crystal & space group & theory & predicted band gap [eV] \\
\hline
Hg7Cd24GaTe32 & P1 & ML-r²SCAN+rVV10 & 0.0 \\
Gd$_4$H$_5$Pt & P$\bar{1}$ & ML-r²SCAN+rVV10 & 0.0 \\
As$_2$Fe$_3$Ti$_2$ & R3m & ML-r2SCAN & 0.8 \\
Au$_2$Ba$_5$Ga$_2$ & Cmce & ML-r2SCAN & 0.0 \\